All results below come from a machine-learned surrogate that estimates what the named method would give; none is a calculation or measurement. Some random noise has been added.

The predicted total binding energy (fully separated minus clustered, neutral charge states throughout) for a vacancy decorated with three S and one Ge on adjacent substitutional sites in Si, using surrogate HSE06, is about 8.6 eV.
Our surrogate HSE06 estimate of the cumulative binding energy for a complex of one vacancy and two P and two B on adjoining lattice sites in diamond cubic Si (Fd-3m) (remark: all defects neutral) is 4.72 eV.
The table lists the surrogate HSE06 binding energy of the complex (isolated defects minus complex) for neutral defects for Mn_i–As_Ge in Ge as 0.6 eV.
The Eb (isolated defects minus complex) for neutral pair from neutral constituents that surrogate HSE06 assigns to Ni on Ge's site next to interstitial Co in zinc-blende SiGe (F-43m, an ordered alloy) is 1.65 eV.
Here the interstitial trapping energy (energy before capture minus energy after, neutral charge states throughout) for the defect in Si made by adding an extra Mn atom between lattice sites to the dopant-decorated vacancy SV is given by surrogate HSE06 as about 2.9 eV.
